Predictions of a model fitted to DFT (not calculations)

Q: What does ML-RPBE give for the (010) surface plane of orthorhombic Sc4MnSe3 (Cmmm)?
A: The H adsorption energy (RPBE) is -0.40 eV.

Q: What does ML-r2SCAN meta-GGA give for the (011) surface plane of orthorhombic FeCo2B (Pnma)?
A: The adsorption energy of CO calculated with the r²SCAN functional is -1.93 eV.

Q: What does ML-RPBE give for the (110) surface of ZrPd6Cu (P4/mmm)?
A: The O adsorption energy (RPBE) is 0.28 eV.

Q: What does ML-RPBE give for the (20-3) surface of Sc2Pa2BiPd4Au4 (Cm)?
A: The adsorption energy of CO calculated with the RPBE functional is -1.03 eV.

Q: What does ML-RPBE give for the (010) surface of Nb2Sb2S7 (Imm2)?
A: The adsorption energy of CH3 calculated with the RPBE functional is 0.96 eV.

Q: What does an ML model of the study of adsorption in HSE06+D4 (starting from r2SCAN's structures) give for the (001) surface plane of tetragonal Na2CdSnS4 (I-42m)?
A: The adsorption energy ΔE_N calculated with HSE06+D4 is 2.39 eV.

Q: What does ML-RPBE give for the (0001) surface of Ca3Pt8Si19 (P63/mmc)?
A: The H adsorption energy (RPBE) is -0.46 eV.

Task: estimate the ML-RPBE result for the (11-22) surface plane of hexagonal Fe6Ni13Ag13 (P-6m2).
Answer: adsorption energy of CO calculated with the RPBE functional -1.40 eV